Machine-learning estimates, not calculations

| formula | symmetry | system | functional | remark | result |
|---|---|---|---|---|---|
| hexagonal lanthanum oxide | P-3m1, no. 164 | oxygen vacancy complexed with the vanadium interstitial | ML-hybrid DFT (HSE06) | - | binding energy of the complex for (V_O-vanadium_i)⁻¹ from V_O⁰ + vanadium_i⁻¹ (isolated defects minus complex) 0.97 eV |
| quartz (silica) | P3_221, no. 154 | bromine on the oxygen site complexed with phosphorus on the silicon site (Br_O–P_Si) | ML-hybrid DFT (HSE06) | - | binding energy of the complex for (Br_O-P_Si)⁺² from Br_O⁺¹ + P_Si⁺¹ (isolated defects minus complex) -1.15 eV |
| LaAlO3 | R-3c | N migration by the interstitial mechanism, rhombohedral, charge +5 | estimated DFT (r2SCAN) | - | migration barrier 2.27 eV |
| diamond cubic silicon | - | substitutional tellurium atom complexed with the manganese interstitial (Te_Si–Mn_i) | estimated hybrid DFT (HSE06) | - | binding energy of the complex for (Te_Si-Mn_i)⁺² from Te_Si⁺¹ + Mn_i⁺¹ (isolated defects minus complex) 0.26 eV |
| ordered Hf0.5Zr0.5O2 | Pc, no. 7 | titanium on the zirconium site complexed with yttrium on the hafnium site (Ti_Zr–Y_Hf), modeled as an ordered alloy | estimated hybrid DFT (HSE06) | - | binding energy of the complex for neutral defects (isolated defects minus complex) 0.26 eV |
| zinc blende indium phosphide | - | copper on the indium site complexed with the nickel interstitial (Cu_In–Ni_i) | ML-hybrid DFT (HSE06) | - | binding energy of the complex for Fermi level in the middle of the gap (isolated defects minus complex) 1.19 eV |
| monoclinic hafnium oxide | P2_1/c, no. 14 | molybdenum on the hafnium site complexed with zirconium on the hafnium site (Mo_Hf–Zr_Hf) | ML-estimated hybrid DFT (HSE06) | shallow levels aren't counted | (-1/-3) CTL above the VBM 5.54 eV |
| zinc blende gallium phosphide | F-43m, no. 216 | magnesium on the gallium site complexed with a phosphorus vacancy (Mg_Ga–V_P) | ML-predicted hybrid DFT (HSE06) | shallow levels aren't counted | (+2/0) CTL below the CBM 1.9 eV |